- C10H17BN4O5 (P21): ML-r2SCAN+rVV10 rigidity modulus 7.2 GPa
- InO3Sc (#194): ML-r2SCAN, without spin-orbit coupling, averaged at 300 K, over all directions average hole effective mass 2.06 m_e